Values estimated by a neural network for known or invented materials

With ML-DFT-HSE06, we obtain for Mg5P2Te2 [R-3m] a predicted energy gap of 1.73 eV.
With ML-r2SCAN+rVV10 with HSE06 band edges, we obtain for fluorite-type RaF2(111) covered by cubic CdTe(111)B a ΔE_v (film relative to the substrate) of 3.99 eV.
Calculations on amorphous Si50Ag10S40 with ML-r2SCAN+rVV10 (remark: a learned potential made the glass) yield a density of 3.02 g/cm3.
With ML-r2SCAN+rVV10, we obtain for the (010) ordered Cd0.5Zn0.125Mg0.375S surface [P1] a surface energy γ of 0.63 J/m^2.
Calculations on Ti2Pd3 on ZnTe(001) with ML-r2SCAN with HSE06 band edges (remark: this method failed a lab check) yield an n-type Schottky barrier height of 1.21 eV.
With ML-DFT-r2SCAN, we obtain for GeC11F24 [P1] a shear modulus of 4.30 GPa.
Calculations on C on O's site in Mg3ZnO4 [P-43m] (in the growth that favours it most) with ML-r2SCAN with HSE06 band edges (remark: further charges may be stable) yield a defect formation energy at mid-gap of 5.35 eV.
Calculations on the (101) Cs8Zn3BeTi4O16 surface [Pm] (from the bulk band edges) with ML-DFT-HSE06 yield an ionization potential of 5.21 eV.